Output of a DFT surrogate for possibly hypothetical materials.

ML-r²SCAN+rVV10 with HSE06 band edges predicts that CoAl(110)/anatase-structured TiO₂(001) has an electron injection barrier of 0.17 eV.
ML-r²SCAN+rVV10 with HSE06 band edges predicts that NiAl(110) on KCl(001) (rock salt structure) has an electron injection barrier of 3.65 eV.
ML-r²SCAN+rVV10 with HSE06 band edges gives Ag(001) on K-ended KMgF3(001) (cubic perovskite structure) an electron injection barrier of 5.30 eV.
ML-r²SCAN+rVV10 with HSE06 band edges gives CuAu(101)/Si-terminated La₂SiO₅(010) an electron injection barrier of 2.66 eV.
ML-r²SCAN+rVV10 with HSE06 band edges gives Sb(0001)/baddeleyite-structured ZrO₂(111) an electron injection barrier of 1.63 eV.
ML-r²SCAN+rVV10 with HSE06 band edges predicts that CuAu(101) on ScN(001) (rock salt structure) has an electron injection barrier of 0.00 eV.
ML-r²SCAN+rVV10 with HSE06 band edges gives Os(0001)/α-cristobalite-structured SiO₂(001) an electron injection barrier of 3.68 eV.
ML-r²SCAN+rVV10 with HSE06 band edges predicts that Mo(110)/HfSiO₄(101) has an electron injection barrier of 2.97 eV.
ML-r²SCAN+rVV10 with HSE06 band edges predicts that Sr(111)/Nb₂O₅(111) has an electron injection barrier of 0.25 eV.
ML-r²SCAN+rVV10 with HSE06 band edges predicts that Rh(001)/LaPO₄(010) has an electron injection barrier of 4.00 eV.
ML-r²SCAN+rVV10 with HSE06 band edges gives Pt(001)/KCl(001) an electron injection barrier of 3.32 eV.
ML-r²SCAN+rVV10 with HSE06 band edges gives Sb(0001)/BaWO₄(001) an electron injection barrier of 2.57 eV.